Surrogate-model predictions

Task: estimate the ML-estimated r2SCAN+rVV10 result for a cubic CaO(100)/rhombohedral NiTiO₃(10-11) junction.
Answer: separation work 1.06 J m-2

Task: estimate the ML-estimated r2SCAN+rVV10 result for a cubic HoRh(110)/hexagonal Pt₂Si₃(0001) junction.
Answer: separation work 3.25 J m-2

Task: estimate the ML-estimated r2SCAN+rVV10 result for a rhombohedral InGaZnO₄(11-20)/tetragonal Bi₂O₂Se(103) junction.
Answer: separation work 1.03 J m-2

Task: estimate the ML-estimated r2SCAN+rVV10 result for an orthorhombic NiB(110)/cubic Bi₂Ru₂O₇(100) junction.
Answer: separation work 1.78 J m-2

Q: What does ML-estimated r2SCAN+rVV10 give for a tetragonal Sn(110)/cubic NaBr(100) junction (remark: this method failed a lab check: work of separation)?
A: The separation work is 0.26 J m-2.

Q: What does ML-estimated r2SCAN+rVV10 give for a hexagonal Pd₂Ge(11-21)/hexagonal Cr₂AlC(0001) junction?
A: The separation work is 4.05 J m-2.

Q: What does ML-estimated r2SCAN+rVV10 give for a cubic ScRh₃(111)/cubic TaIr₃(100) junction?
A: The separation work is 5.31 J m-2.

Task: estimate the ML-estimated r2SCAN+rVV10 result for an orthorhombic ZrSi₂(010)/tetragonal InGaP₂(100) [zincblende (110)] junction (remark: this method failed a lab check: work of separation).
Answer: separation work 1.98 J m-2

Task: estimate the ML-estimated r2SCAN+rVV10 result for a tetragonal Hf₂Ge(112)/cubic ZrMo₂(111) junction.
Answer: separation work 5.35 J m-2

Q: What does ML-estimated r2SCAN+rVV10 give for Pm-3n V3Si(110) on F-43m LiAlGe(110) (remark: this method failed a lab check: work of separation)?
A: The separation work is 3.2 J m-2.

Q: What does ML-estimated r2SCAN+rVV10 give for an orthorhombic CaMnO₃(010)/tetragonal Si₃Ge(110) [diamond structure (100)] junction?
A: The separation work is 2.87 J m-2.

Task: estimate the ML-estimated r2SCAN+rVV10 result for Ce(111) on top of C-terminated Ti₃AlC(111) (remark: this method has passed no lab check, and failed one on pairs that react).
Answer: ideal work of separation (W_sep) 3.49 J m-2

Q: What does ML-estimated r2SCAN+rVV10 give for Pm-3m FeNi3(100) on Immm Nb3B4(001)?
A: The separation work is 4.62 J m-2.

Task: estimate the ML-estimated r2SCAN+rVV10 result for Au(001) on WSi2(101) (molybdenum disilicide structure) (remark: this method has passed no lab check, and failed one on pairs that react).
Answer: ideal work of separation (W_sep) 2.83 J m-2

Task: estimate the ML-estimated r2SCAN+rVV10 result for a cubic BP(110)/tetragonal TeO₂(101) junction.
Answer: separation work 1.12 J m-2

Q: What does ML-estimated r2SCAN+rVV10 give for a rhombohedral Sb(0001)/monoclinic YTaO₄(010) junction (remark: this method failed a lab check: work of separation)?
A: The separation work is 0.35 J m-2.

Task: estimate the ML-estimated r2SCAN+rVV10 result for a cubic Fe₄N(100)/cubic YMg(100) junction.
Answer: separation work 2.83 J m-2

Task: estimate the ML-estimated r2SCAN+rVV10 result for an orthorhombic SrHfO₃(010)/cubic ZnAl₂O₄(100) junction.
Answer: separation work 2.49 J m-2

Task: estimate the ML-estimated r2SCAN+rVV10 result for Zr(0001) on top of B₂O₃(01−11) (remark: this method failed a lab check: a work of adhesion's change between two substrates).
Answer: ideal work of separation (W_sep) 1.21 J m-2

Q: What does ML-estimated r2SCAN+rVV10 give for a hexagonal TaB₂(10-11)/hexagonal TaS₂(0001) junction?
A: The separation work is 1.27 J m-2.

Q: What does ML-estimated r2SCAN+rVV10 give for a tetragonal CuInSe₂(101)/tetragonal InGaAs₂(100) [zincblende (110)] junction?
A: The separation work is 0.67 J m-2.

Task: estimate the ML-estimated r2SCAN+rVV10 result for a tetragonal NbP(101)/cubic TmTl(110) junction.
Answer: separation work 2.75 J m-2

Q: What does ML-estimated r2SCAN+rVV10 give for a hexagonal Ti₃Se₄(10-10)/cubic AuZn(100) junction?
A: The separation work is 1.36 J m-2.

Task: estimate the ML-estimated r2SCAN+rVV10 result for Fm-3m ThGe(100) on P42/mnm IrO2(110).
Answer: separation work 3.67 J m-2

Q: What does ML-estimated r2SCAN+rVV10 give for a tetragonal AgGaTe₂(101)/rhombohedral Bi₂GeTe₄(0001) junction?
A: The separation work is 0.22 J m-2.

Task: estimate the ML-estimated r2SCAN+rVV10 result for an orthorhombic Ag₂SiO₃(001)/monoclinic MgWO₄(010) junction.
Answer: separation work 0.53 J m-2

Q: What does ML-estimated r2SCAN+rVV10 give for a cubic ThSe(100)/cubic YPtSb(100) junction (remark: this method failed a lab check: work of separation)?
A: The separation work is 1.17 J m-2.

Task: estimate the ML-estimated r2SCAN+rVV10 result for a tetragonal Ga₂AsP(100) [zincblende (110)]/cubic InSb(100) junction.
Answer: separation work 0.65 J m-2

Task: estimate the ML-estimated r2SCAN+rVV10 result for a cubic FeNi₃(100)/orthorhombic Ti₃B₄(001) junction.
Answer: separation work 4.29 J m-2

Task: estimate the ML-estimated r2SCAN+rVV10 result for P2/c ScTaO4(110) on Fm-3m LiI(110).
Answer: separation work 0.52 J m-2

Task: estimate the ML-estimated r2SCAN+rVV10 result for a cubic TmIn₃(111)/hexagonal ZnS(10-10) junction (remark: this method failed a lab check: work of separation).
Answer: separation work 0.96 J m-2

Q: What does ML-estimated r2SCAN+rVV10 give for a rhombohedral Bi₄Se₃(0001)/W(100) [Im-3m] junction?
A: The separation work is 2.71 J m-2.